Surrogate-model predictions

Nb2GaC(0001) with a Pd3Sn(111) overlayer was studied in ML-estimated r²SCAN+rVV10, where its work of separation equals 4.14 J/m². Within ML-estimated r²SCAN+rVV10, MgPd(110) with a Ho(0001) overlayer is found to have a work of separation of 2.58 J/m². Within ML-estimated r²SCAN+rVV10, P63/mmc Re(0001) on Fm-3m LaS(100) is found to have a work of separation of 2.03 J/m². Pm-3m Ni3Ge(100) on P-31m CdAs2O6(10-10) was studied in ML-estimated r²SCAN+rVV10 (remark: this method failed a lab check: work of separation), where its work of separation equals 3.24 J/m². SnO2(110) with a Sb2Te(0001) overlayer was studied in ML-estimated r²SCAN+rVV10 (remark: this method failed a lab check: work of separation), where its work of separation equals 0.6 J/m². Within ML-estimated r²SCAN+rVV10, Fm-3m PtIn2(111) on P-3m1 Sm2O2S(01-11) (remark: this method failed a lab check: work of separation) is found to have a work of separation of 0.73 J/m². Within ML-estimated r²SCAN+rVV10, CaMg2N2(0001) with a LaP(100) overlayer is found to have a work of separation of 0.89 J/m². NbGa3(112) with a SrSn(111) overlayer was studied in ML-estimated r²SCAN+rVV10, where its work of separation equals 1.57 J/m².